Output of a DFT surrogate for known or invented materials (not simulated directly).

With ML-r2SCAN+rVV10 with HSE06 band edges, we obtain for cubic BeSe(110) covered by t-HfO₂(101) a valence band offset Ev(HfO₂) − Ev(BeSe) of -2.93 eV.
Calculations on tetragonal BaTiO₃(100) covered by tetragonal WO₃(001) with ML-r2SCAN+rVV10 with HSE06 band edges yield a valence band offset Ev(WO₃) − Ev(BaTiO₃) of -1.38 eV.
Calculations on Fm-3m KI(100) on I-43m Ca4Al6O13(100) with ML-r2SCAN+rVV10 with HSE06 band edges yield a valence band offset Ev(KI) − Ev(Ca₄Al₆O₁₃) of 1.09 eV.
With ML-r2SCAN+rVV10 with HSE06 band edges, we obtain for P-4m2 InGaSb2(100) [zincblende (110)] on F-43m InP(111)A, fit 2 a valence band offset Ev(InGaSb₂) − Ev(InP) of 0.84 eV.
With ML-r2SCAN+rVV10 with HSE06 band edges, we obtain for monoclinic PaOBr₃(101̄) covered by tetragonal CsAgO(100) a valence band offset Ev(CsAgO) − Ev(PaOBr₃) of 1.82 eV.
With ML-r2SCAN+rVV10 with HSE06 band edges, we obtain for tetragonal CuGaSe₂(101) covered by tetragonal MnO₂(100) a valence band offset Ev(MnO₂) − Ev(CuGaSe₂) of -1.15 eV.
Calculations on cubic Tl₂PtCl₆(100) covered by orthorhombic Au₂O₃(110) with ML-r2SCAN+rVV10 with HSE06 band edges yield a valence band offset Ev(Au₂O₃) − Ev(Tl₂PtCl₆) of 0.38 eV.
Calculations on tetragonal InGaAs₂(100) [zincblende (110)] covered by cubic BaTe(100), lattice match 4 with ML-r2SCAN+rVV10 with HSE06 band edges yield a valence band offset Ev(BaTe) − Ev(InGaAs₂) of -0.57 eV.